compound; theory; remark; hole barrier from the first layer into the second [eV]
Sr0.5Pb0.5Sn0.75Ti0.25O3/BiAl0.5Ga0.5O3 on AgTaO3(001); an ML model of a dielectric-dependent hybrid with spin–orbit coupling; this method failed a lab check; 0.05